These calculated values have been blurred a little, so none is exact

Compound, Space group, System, Method, Remark, Result
MoS2, P63/mmc, "Na migration by the interstitial mechanism, bulk 2H, charge +1", approximate hybrid DFT (HSE06), "r2SCAN's barrier changed by -0.16 eV from the smaller supercell to the larger, so it may not be converged in the cell's size", E_mig within the (0 0 1) plane 0.67 eV
tetragonal O3SrTi, I4/mcm, "interstitial ruthenium diffusion, 1+ charge state, unpaired electrons: 1", approximate hybrid DFT (HSE06), "The search reached its limit of time before it had tried every likely hop, so a lower path is likelier than usual; The lowest form's or the saddle's largest moves, in the smaller cell and then in HSE06, add up to over 0.8 Å, so HSE06's value is less sure", migration barrier for 3D diffusion 2.42 eV
bixbyite O3Y2, -, pair made of a hafnium-on-yttrium substitution and a hafnium-on-yttrium substitution, approximate hybrid DFT (HSE06), -, charge-state transition level (0/+) referenced to the VBM 4.98 eV
HfZrO4, Pc, "C on O's site next to Y on Hf's site, an ordered alloy", approximate hybrid DFT (HSE06), -, charge-state transition level (3-/2-) referenced to the VBM 3.42 eV
4H-CSi, P63mc, pair made of a vanadium-on-silicon substitution and the carbon self-interstitial, approximate hybrid DFT (HSE06), -, charge-state transition level (+/2+) referenced to the VBM 1.46 eV
bixbyite In2O3, Ia-3, Hf on In's site next to a vacancy of In, approximate hybrid DFT (HSE06), Hf_In–v_In(+2) can rearrange into a lower defect; the host may rearrange around Hf_In–v_In(+2); the host may rearrange around v_In(+1), association energy for Hf_{In}^• + V_{In}^• → (Hf_{In}-V_{In})^•• (positive if bound) 0.78 eV
alpha-quartz GeO2, P3121, pair made of a hafnium-on-germanium substitution and a hafnium-on-germanium substitution, approximate hybrid DFT (HSE06), -, association energy for Hf_{Ge}^× + Hf_{Ge}^• → (Hf_{Ge}-Hf_{Ge})^• (positive if bound) 0.78 eV
monoclinic HfO2, P21/c, Si on Hf's site next to W on Hf's site, approximate hybrid DFT (HSE06), -, association energy for Si_{Hf}′ + W_{Hf}^× → (Si_{Hf}-W_{Hf})′ (positive if bound) -0.51 eV
h-BN, P63/mmc, Mg on B's site next to a vacancy of B, approximate hybrid DFT (HSE06), Mg_B–v_B(-2) may not be converged; Mg_B–v_B can rearrange into a lower defect; v_B can rearrange into a lower defect, association energy for Mg_{B}′ + V_{B}′ → (Mg_{B}-V_{B})′′ (positive if bound) 1.59 eV
wurtzite GaN, -, pair made of a beryllium-on-gallium substitution and an iron-on-gallium substitution, approximate hybrid DFT (HSE06), -, association energy for Fermi level at the conduction band minimum (positive if bound) -0.39 eV
2H-S2W, P63/mmc, pair made of a niobium-on-tungsten substitution and an oxygen-on-sulfur substitution, approximate hybrid DFT (HSE06), -, association energy for Fermi level at the valence band maximum (positive if bound) 0.17 eV
cubic MgO, Fm-3m, pair made of a gallium-on-magnesium substitution and a titanium-on-magnesium substitution, approximate hybrid DFT (HSE06), -, association energy for Ga_{Mg}^• + Ti_{Mg}^• → (Ga_{Mg}-Ti_{Mg})^•• (positive if bound) -0.37 eV
ordered zinc blende GeSi, F-43m, "interstitial boron diffusion, 1+ charge state", approximate hybrid DFT (HSE06), -, migration barrier for 3D diffusion 0.46 eV
sapphire (Al2O3), -, pair made of a fluorine-on-oxygen substitution and a zinc-on-aluminum substitution, approximate hybrid DFT (HSE06), -, association energy for F_{O}^• + Zn_{Al}^× → (F_{O}-Zn_{Al})^• (positive if bound) 0.65 eV
rutile (O2Ti), -, pair made of a magnesium-on-titanium substitution and an oxygen vacancy, approximate hybrid DFT (HSE06), sensitive to the host's soft mode, association energy for neutral defects (positive if bound) 5.91 eV
low quartz (O2Si), -, pair made of a fluorine-on-oxygen substitution and a zirconium-on-silicon substitution, approximate hybrid DFT (HSE06), -, association energy for F_{O}′ + Zr_{Si}^× → (F_{O}-Zr_{Si})′ (positive if bound) 0.96 eV